Zr5Ti (space group P-62m), (11-21) face by ML-DFT (r2SCAN) → work function 3.49 eV